Neural-network predictions for materials that may not exist (not simulated directly).

- Ga$_{4}$Se$_{3}$ in Pnnm, cobalt-for-gallium substitution ($\mathrm{Co_{Ga}}$), at the chemical potential limit most favorable to the defect: ML-r2SCAN with HSE06 band edges (remark: further charges may be stable) formation energy for E$_{F}$ in the middle of the band gap 1.0 eV
- GeO in Pca21, Cl on O's site, in the growth that favours it most: ML-r2SCAN+rVV10 with HSE06 band edges (remark: further charges may be stable) formation energy for E$_{F}$ in the middle of the band gap 2.0 eV
- MgCd$_{2}$S$_{3}$ in Cmc2$_{1}$, cadmium monovacancy ($\mathrm{V_{Cd}}$), at the chemical potential limit most favorable to the defect: ML-r2SCAN+rVV10 with HSE06 band edges (remark: further charges may be stable) formation energy for E$_{F}$ in the middle of the band gap 2.3 eV
- MgAlInP$_{4}$ in R3m, aluminum self-interstitial ($\mathrm{Al_{i}}$), at the chemical potential limit most favorable to the defect: ML-r2SCAN with HSE06 band edges (remark: further charges may be stable) formation energy for E$_{F}$ in the middle of the band gap 2.7 eV
- SrAgScSe3 in P21/m, Sr on Sc's site, in the growth that favours it most: ML-r2SCAN+rVV10 with HSE06 band edges (remark: further charges may be stable) formation energy for E$_{F}$ in the middle of the band gap 0.6 eV
- CrCu$_{3}$Si$_{8}$P$_{12}$ in P1, chromium monovacancy ($\mathrm{V_{Cr}}$), at the chemical potential limit most favorable to the defect: ML-r2SCAN with HSE06 band edges (remark: further charges may be stable) formation energy for E$_{F}$ in the middle of the band gap 1.9 eV
- Ba2ZnMoO6 in I4/m, Mo on Zn's site, in the growth that favours it most: ML-r2SCAN with HSE06 band edges (remark: further charges may be stable) formation energy for E$_{F}$ in the middle of the band gap -2.7 eV
- YWN$_{3}$ in C2/c, hydrogen in an interstitial position ($\mathrm{H_{i}}$), at the chemical potential limit most favorable to the defect: ML-r2SCAN with HSE06 band edges (remark: further charges may be stable) formation energy for E$_{F}$ in the middle of the band gap 0.5 eV
- TiGeSb$_{6}$Te$_{12}$ in P3m1, tellurium on the germanium site ($\mathrm{Te_{Ge}}$), at the chemical potential limit most favorable to the defect: ML-r2SCAN+rVV10 with HSE06 band edges (remark: further charges may be stable) formation energy for E$_{F}$ in the middle of the band gap 0.9 eV
- CuGaSeS in I2$_{1}$2$_{1}$2$_{1}$, iron-for-copper substitution ($\mathrm{Fe_{Cu}}$), at the chemical potential limit most favorable to the defect: ML-r2SCAN with HSE06 band edges (remark: further charges may be stable) formation energy for E$_{F}$ in the middle of the band gap 0.4 eV
- Ge$_{3}$Ir$_{2}$Te$_{3}$ in R$\bar{3}$, hydrogen in an interstitial position ($\mathrm{H_{i}}$): an ML model of the study of a defect (r2SCAN, against HSE06's band edges) (remark: further charges may be stable) mid-gap defect formation energy in the most favourable chemical-potential limit 1.3 eV
- MgSnAsP in I212121, Al on As's site: an ML model of the study of a defect (r2SCAN+rVV10, against HSE06's band edges) (remark: further charges may be stable) mid-gap defect formation energy in the most favourable chemical-potential limit 2.9 eV
- Cu$_{2}$ZnSiTeS$_{3}$ in Cm, hafnium-for-copper substitution ($\mathrm{Hf_{Cu}}$): an ML model of the study of a defect (r2SCAN, against HSE06's band edges) (remark: further charges may be stable) mid-gap defect formation energy in the most favourable chemical-potential limit 4.0 eV
- Sr2BiO4 in P1, O vacancy, in the growth that favours it most: ML-r2SCAN with HSE06 band edges (remark: further charges may be stable) formation energy for E$_{F}$ in the middle of the band gap 0.9 eV
- SrGa$_{2}$Ge$_{2}$O$_{8}$ in P2$_{1}$/c, lanthanum-for-strontium substitution ($\mathrm{La_{Sr}}$), at the chemical potential limit most favorable to the defect: ML-r2SCAN with HSE06 band edges (remark: further charges may be stable) formation energy for E$_{F}$ in the middle of the band gap -0.7 eV
- ZrSe$_{3}$ in Cmcm, fluorine-for-selenium substitution ($\mathrm{F_{Se}}$), at the chemical potential limit most favorable to the defect: ML-r2SCAN+rVV10 with HSE06 band edges (remark: further charges may be stable) formation energy for E$_{F}$ in the middle of the band gap 1.2 eV
- Y2U2O9 in P-1, Au on Y's site, in the growth that favours it most: ML-r2SCAN with HSE06 band edges (remark: further charges may be stable) formation energy for E$_{F}$ in the middle of the band gap 2.4 eV
- Ga3ScO6 in R-3, interstitial Ga, in the growth that favours it most: ML-r2SCAN with HSE06 band edges (remark: further charges may be stable) formation energy for E$_{F}$ in the middle of the band gap 0.7 eV
- GaSb in P6$_{3}$mc, copper in an interstitial position ($\mathrm{Cu_{i}}$), at the chemical potential limit most favorable to the defect: ML-r2SCAN+rVV10 with HSE06 band edges (remark: further charges may be stable) formation energy for E$_{F}$ in the middle of the band gap 1.3 eV
- AgAlSe$_{2}$ in I$\bar{4}$2d, silver on the aluminum site ($\mathrm{Ag_{Al}}$), at the chemical potential limit most favorable to the defect: ML-r2SCAN with HSE06 band edges (remark: further charges may be stable) formation energy for E$_{F}$ in the middle of the band gap 0.8 eV
- Sr3Po2Br2 in R-3m, Zn on Sr's site: an ML model of the study of a defect (r2SCAN+rVV10, against HSE06's band edges, with one trapped carrier's self-interaction removed) (remark: further charges may be stable) mid-gap defect formation energy in the most favourable chemical-potential limit 1.4 eV
- PN in F$\bar{4}$3m, carbon-for-phosphorus substitution ($\mathrm{C_{P}}$): an ML model of the study of a defect (r2SCAN, against HSE06's band edges) (remark: further charges may be stable) mid-gap defect formation energy in the most favourable chemical-potential limit 2.8 eV
- Sr$_{3}$CaO$_{4}$ in Cmmm, chlorine-for-oxygen substitution ($\mathrm{Cl_{O}}$), at the chemical potential limit most favorable to the defect: ML-r2SCAN with HSE06 band edges (remark: further charges may be stable) formation energy for E$_{F}$ in the middle of the band gap -0.1 eV
- Ag$_{2}$Ga$_{2}$Te$_{3}$S in C2, silver monovacancy ($\mathrm{V_{Ag}}$), at the chemical potential limit most favorable to the defect: ML-r2SCAN with HSE06 band edges (remark: further charges may be stable) formation energy for E$_{F}$ in the middle of the band gap 0.0 eV
- Cu$_{2}$Al$_{2}$TeS$_{3}$ in C2, chromium-for-copper substitution ($\mathrm{Cr_{Cu}}$), at the chemical potential limit most favorable to the defect: ML-r2SCAN with HSE06 band edges (remark: further charges may be stable) formation energy for E$_{F}$ in the middle of the band gap 1.2 eV
- ZnSnSb$_{2}$ in I$\bar{4}$2d, gallium-for-antimony substitution ($\mathrm{Ga_{Sb}}$), at the chemical potential limit most favorable to the defect: ML-r2SCAN+rVV10 with HSE06 band edges (remark: further charges may be stable) formation energy for E$_{F}$ in the middle of the band gap 0.9 eV
- Zn$_{2}$GaPN$_{4}$ in I$\bar{4}$, silicon-for-gallium substitution ($\mathrm{Si_{Ga}}$): an ML model of the study of a defect (r2SCAN, against HSE06's band edges) (remark: further charges may be stable) mid-gap defect formation energy in the most favourable chemical-potential limit 0.1 eV
- BaZr(PO$_{4}$)$_{2}$ in P$\bar{1}$, zirconium on the barium site ($\mathrm{Zr_{Ba}}$), at the chemical potential limit most favorable to the defect: ML-r2SCAN with HSE06 band edges (remark: further charges may be stable) formation energy for E$_{F}$ in the middle of the band gap 1.8 eV
- BaBi$_{2}$O$_{4}$ in C2/m, fluorine-for-oxygen substitution ($\mathrm{F_{O}}$), at the chemical potential limit most favorable to the defect: ML-r2SCAN+rVV10 with HSE06 band edges (remark: further charges may be stable) formation energy for E$_{F}$ in the middle of the band gap -0.1 eV
- LiBaAs in P-6m2, Si on As's site, in the growth that favours it most: ML-r2SCAN+rVV10 with HSE06 band edges (remark: further charges may be stable) formation energy for E$_{F}$ in the middle of the band gap 1.0 eV
- ZnAlSbTe in I2$_{1}$2$_{1}$2$_{1}$, nitrogen-for-tellurium substitution ($\mathrm{N_{Te}}$), at the chemical potential limit most favorable to the defect: ML-r2SCAN+rVV10 with HSE06 band edges (remark: further charges may be stable) formation energy for E$_{F}$ in the middle of the band gap 2.8 eV
- Mg$_{2}$AsN$_{3}$ in Cmc2$_{1}$, yttrium in an interstitial position ($\mathrm{Y_{i}}$): an ML model of the study of a defect (r2SCAN, against HSE06's band edges, with one trapped carrier's self-interaction removed) (remark: further charges may be stable) mid-gap defect formation energy in the most favourable chemical-potential limit 6.2 eV